Output of a DFT surrogate for possibly hypothetical materials (not calculations).

ML-r²SCAN+rVV10 with HSE06 band edges run on BaYCuSe3 (Cmcm), F on Se's site (remark: further charges may be stable) finished: (+/0) donor level above the valence band = 1.72 eV
ML-r2SCAN run on crystalline CrMo on a-Al2O3 (remark: a learned potential made the glass; this method failed a lab check) finished: effective metal work function = 4.13 eV
ML-HSE06 run on yttrium thiophosphate (YPS4) (P-4m2), magnesium atom occupying an yttrium lattice site (MgY) (remark: further charges may be stable) finished: (0/-) acceptor level above the valence band = 0.72 eV
ML-r2SCAN run on Pt3Al(110) (Pm-3m) finished: workfunction = 4.85 eV
ML-r²SCAN+rVV10 run on VSe2–monolayer SnO interface finished: rigid work of separation = 0.24 J/m²
ML-r²SCAN with HSE06 band edges run on ordered Ga0.5Al0.5As (R3m), manganese atom occupying a gallium lattice site (MnGa) (remark: further charges may be stable) finished: (0/-) acceptor level above the valence band = 0.37 eV
ML-r2SCAN run on BaEuCoH6 (Fm-3m), temperature: 300 finished: mean κ_lat at 300 K with no phonon–isotope scattering (r2SCAN phonon BTE) = 8.5 W/m·K
ML-r²SCAN with HSE06 band edges run on zinc metastannate (ZnSnO3) (R-3), nickel atom occupying a tin lattice site (NiSn), in the growth that favours it most (remark: further charges may be stable) finished: formation energy (EF = Eg/2) = 1.29 eV
ML-r²SCAN+rVV10 run on Li7Al7In2Ge7S31 (P-4) finished: predicted band gap = 2.96 eV
ML-r2SCAN run on Sr3PdZn (P2_1/m) finished: Drude plasma frequency = 2.61 eV
ML-r2SCAN run on Ti39O41 (P-3m1) finished: K0 = 222 GPa
ML-r²SCAN+rVV10 run on film of orthorhombic BaZnF4(010) on α-Ti3SiC2(0001) (remark: this method failed a lab check) finished: work of separation per unit area = 1.73 J/m²
ML-r2SCAN run on LaNiRuP2 (I-4m2), (116) surface finished: workfunction = 3.65 eV
ML-r²SCAN+rVV10 run on amorphous Al78P22 oxide (remark: a learned potential made the glass) finished: modulus of elasticity in tension = 120 GPa
an ML model of a dielectric-dependent hybrid + SOC run on La0.5Y0.5Al0.25Ga0.75O3–Pb0.5Sr0.5TiO3 heterointerface, coherently strained to (001)-oriented KNb0.5Sb0.5O3 (remark: this method failed a lab check) finished: VBO (first layer − the second layer) = -1.04 eV
ML-r2SCAN run on Sb4Pt3Au (I4/mmm) finished: shear modulus μ = 27.5 GPa
ML-r2SCAN run on Na2InSm(111) (Pmma) finished: surface energy = 0.52 J/m²
an ML model of the study of a defect (r²SCAN, against HSE06's band edges) run on ScTaO4 (P2/c), W on Ta's site (remark: further charges may be stable) finished: formation energy of the defect with the Fermi level at mid-gap, under growth conditions that favour it = -0.57 eV
ML-r2SCAN run on Ca2Mg5C8O22F2 (C2/m) finished: optical dielectric constant = 2.51
ML-HSE06 run on ordered Sr0.5Ca0.5ZnF4 (I-4) finished: optical dielectric constant = 2.16
ML-DD-RSH-CAM run on copper aluminum diselenide (CuAlSe2) (I-42d), selenium-site vacancy (VSe) (remark: further charges may be stable) finished: (0/-) acceptor level above the valence band = 2.12 eV
ML-r2SCAN run on K3AgTh2O6 (C2/c), at 300 K finished: κ_lat without phonon-isotope scattering = 2.02 W/m·K
ML-r2SCAN run on Ca2ThHf6O16 (C2/m) finished: K0 = 157 GPa
ML-r2SCAN run on La2Te4SO14 (P-1) finished: effective mass of holes = 5.9 m0
ML-HSE06 + SOC run on Ge0.96875Si0.03125–Ga0.4375Al0.5625Sb heterointerface, coherently strained to (001)-oriented InAs0.6875P0.3125 (remark: this method failed a lab check) finished: VBO (first layer − the second layer) = 0.31 eV
ML-r2SCAN run on Y9Al12Pt8Rh4 (Immm) finished: formation energy per atom = -1.15 eV per atom
ML-r2SCAN run on Y7Ta18O36 (Pm) finished: shear modulus μ = 95 GPa
ML-r2SCAN run on YGa2 on InAlAs2(110) finished: energy per unit interface area = 0.21 J/m²
ML-r²SCAN+rVV10 with HSE06 band edges run on trigonal PtS2(0001) contacted by orthorhombic IrGe(001) (remark: this method failed a lab check) finished: Ec − EF at the interface = 0.51 eV
ML-r2SCAN run on ZrNiPb half-Heusler finished: ε∞ (r2SCAN) = 21.8
ML-r²SCAN+rVV10 with HSE06 band edges run on Pt(111)/fluorite-type CaF2(111) interface finished: Ec − EF at the interface = 5.01 eV
ML-r2SCAN run on Sr8Ni3In4N5 (Immm), neutral nitrogen-site vacancy (VN), N-rich finished: E_form = 2.19 eV